# ML estimates

ML-r²SCAN run on Mg6Ge7O20 [P-1] finished: compression modulus = 159 GPa